Estimates from a network trained on simulations for materials that may not exist (not first-principles results)

Na₂SnAs₂S₆ in P-3, no. 147 / ML-r2SCAN+rVV10 and r2SCAN / highest polar longitudinal optical phonon frequency 400 1/cm